Learned estimates of DFT results.

ML-r2SCAN+rVV10 with HSE06 band edges predicts that a hydrogen interstitial defect (H_i) in AsMg2Se4 in No. 126 (remark: further charges may be stable) has a charge-state transition level (0/-1) referenced to the VBM of 1.2 eV.
ML-r2SCAN+U gives Rb2PbF4 in No. 55 an estimated bandgap of 4.3 eV.
ML-HSE06 gives a-Y28.1Si9.9O62 (remark: a learned potential made the glass) an estimated band gap (tail states included) of 5.3 eV.
ML-r2SCAN+rVV10 with HSE06 band edges gives antisite aluminum on the zinc sublattice (AlZn) in Zn3Al2Se6 in No. 146 (optimal growth conditions for forming the defect) (remark: further charges may be stable) a ΔH_f (E_F = E_VBM + E_g/2) of 0.0 eV.
ML-r2SCAN predicts that HfZr3CN in P63mc has a ΔE_f of -1.0 eV per atom.
ML-r2SCAN and r2SCAN+rVV10 predicts that C12H8Br2O4S2 in P2/m has an ε_inf of 3.3.
ML-r2SCAN+rVV10 with HSE06 band edges predicts that CuAu(101) on a Hf-terminated SrHfO3(010) (orthorhombic perovskite type) substrate has an electron injection barrier of 2.8 eV.
ML-r2SCAN+rVV10 gives a-Ta22.2Hf7.4O70.4 (remark: a learned potential made the glass) an energy of formation of -3.2 eV per atom.
ML-r2SCAN+rVV10 predicts that Fd-3m ZnGa2O4(111) on R-3c Ga2O3(10-11), fit 2 (remark: this method failed a lab check) has a work of separation W_sep of 2.4 J/m^2.
ML-r2SCAN gives K2(H6MoO6)(SeO4) in No. 15 a bulk modulus B of 29 GPa.
an ML model of a dielectric-dependent hybrid + spin-orbit coupling predicts that the junction between KNbO3 and Sr0.5Pb0.5Hf0.5Ti0.5O3 grown on KNbO3(001) (remark: this method failed a lab check) has a VBO (KNbO3 − Sr0.5Pb0.5Hf0.5Ti0.5O3) of -0.9 eV.
ML-r2SCAN+rVV10 with HSE06 band edges predicts that radium incorporated on the potassium sublattice (RaK) in K2NaInP2 in No. 72 (optimal growth conditions for forming the defect) (remark: further charges may be stable) has a ΔH_f (E_F = E_VBM + E_g/2) of 0.2 eV.
an ML model of a dielectric-dependent hybrid + spin-orbit coupling predicts that KNb0.75Sb0.25O3/SrSn0.5Ti0.5O3 on BaSn0.25Ti0.75O3(001) (remark: this method failed a lab check) has a VBO (KNb0.75Sb0.25O3 − SrSn0.5Ti0.5O3) of 0.1 eV.
ML-r2SCAN gives Sc2ZrS5 in No. 62 (T = 300 K) an isotope-pure lattice thermal conductivity (LTC) of 3.0 W m⁻¹ K⁻¹.
ML-HSE06 gives a K2HfF6(110) slab in No. 225 (from the bulk band edges) an IP of 10.5 eV.
ML-r2SCAN+D3 gives amorphous Ge19Se71Te10 (remark: a learned potential made the glass) a ΔE_f of -0.1 eV per atom.